Surrogate-model predictions

Task: estimate the surrogate r2SCAN+rVV10 result for cubic SiGe(110) with a cubic LaRh$_{2}$(100) overlayer (remark: this method failed a lab check: work of separation).
Answer: work of separation W$_{sep}$ 3 J/m2